Estimates for ideal, clean interfaces

We ran ML-r2SCAN+rVV10 on I4/mcm CoSn2(110) on Pm-3m TbHg(100) and found that its interfacial work of separation is 2.83 J/m^2.
When Fm-3m Na2O(111) on a R-3m Ba3As2O8(0001) substrate is calculated with ML-r2SCAN+rVV10, the interfacial work of separation is 0.66 J/m^2.
We ran ML-r2SCAN+rVV10 on C2/c Bi2Ti4O11(100) on a Fm-3m BaO(100) substrate and found that its interfacial work of separation is 0.76 J/m^2.
We ran ML-r2SCAN+rVV10 on P63/mmc Zn(0001) on a R3m NiS(02-21) substrate and found that its interfacial work of separation is 1.24 J/m^2.
We ran ML-r2SCAN+rVV10 on R-3m Bi(0001) on a R-3m Sb(0001) substrate and found that its interfacial work of separation is 0.47 J/m^2.
When I41/a BaAu2O4(112) on a Fd-3m Ag2MoO4(110) substrate is calculated with ML-r2SCAN+rVV10, the interfacial work of separation is 1.8 J/m^2.
When R32 Ni3S2(21-31) on a Fm-3m PtSn2(111) substrate is calculated with ML-r2SCAN+rVV10, the interfacial work of separation is 0.85 J/m^2.
When P63/mmc Ru2B3(10-12) on a Pnma AlO2H(100) substrate is calculated with ML-r2SCAN+rVV10 (remark: this method failed a lab check: work of separation), the interfacial work of separation is 1.03 J/m^2.